Estimated by a model fitted to DFT

At the ML-estimated r2SCAN+rVV10 level, Im-3m Li(100) on P63/mmc C(0001) shows a work of separation (WoS) of 0.8 J/m².

According to ML-estimated r2SCAN+rVV10, cubic ScPd₃(110)/tetragonal AlInAs₂(001) [zincblende (100)] (remark: this method failed a lab check: work of separation) has a work of separation (WoS) of 2.3 J/m².

At the ML-estimated r2SCAN+rVV10 level, orthorhombic dicalcium germanide (001)/cubic lanthanum nitride (100) shows a work of separation (WoS) of 0.8 J/m².

At the ML-estimated r2SCAN+rVV10 level, tetragonal PdHg(101)/hexagonal aluminum nitride (112̄0) (remark: this method failed a lab check: work of separation) shows a work of separation (WoS) of 1.3 J/m².